Values estimated by a neural network for materials that may not exist (not calculations)

Calculations on monoclinic Rh3Ba4O10(010) in P2_1/c, #14 with ML-r2SCAN yield a surface energy of 0.77 J/m2.

With ML-r2SCAN, we obtain for tetragonal Re2Ta3C3 in I4/mmm, #139 a mean linear thermal expansion at 300 K of 5.1 ppm/K.

Calculations on tetragonal Pd3FeP2(112) in I4mm, #107 with ML-r2SCAN yield a work function of 4.90 eV.

With ML-DD-RSH-CAM, we obtain for a fluorine vacancy defect in hexagonal ErOF in P6_3/mcm, #193 (remark: further charges may be stable; 4f levels left out) a transition level above valence band (0/-1) of 6.97 eV.

Calculations on rhombohedral Au3K2RbSi2(0001) in R-3m, #166 with ML-r2SCAN+rVV10 yield an ionization energy of 2.17 eV.

With ML-r2SCAN+rVV10 with HSE06 band edges, we obtain for monolayer SnS on Mg(0001) (remark: this method failed a lab check) an electron barrier of 0.65 eV.

With ML-r2SCAN+rVV10, we obtain for monoclinic Al2S2ICl in Cm, #8 an energy of formation of -1.24 eV/atom.

Calculations on the LaOBr(001)/Tl(0001) interface with ML-r2SCAN+rVV10 with HSE06 band edges yield an electron barrier of 1.00 eV.

With ML-r2SCAN with HSE06 band edges, we obtain for Pt on Sn's site in KNaInSnP3 in I-4 (in the growth that favours it most) (remark: further charges may be stable) a formation energy with Fermi level in mid gap of 2.72 eV.

With ML-r2SCAN with HSE06's shift, we obtain for amorphous Ta-Hf-O (cation ratio Ta:Hf = 98:2) (remark: a learned potential made the glass; this method failed a lab check) an estimated Tauc gap of 4.66 eV.

Calculations on phosphorus at the silicon position in monoclinic HgCu2SiTe3S in Cm, #8 with ML-r2SCAN+rVV10 with HSE06 band edges (remark: further charges may be stable) yield a transition level above valence band (+1/0) of 0.68 eV.

Calculations on the junction between Bi0.5La0.5ScO3 and BiScO3, pseudomorphic on Y0.5Bi0.5Al0.5Lu0.5O3(001) with an ML model of a dielectric-dependent hybrid + SOC (remark: this method failed a lab check) yield a hole barrier from the first layer into the second of -0.02 eV.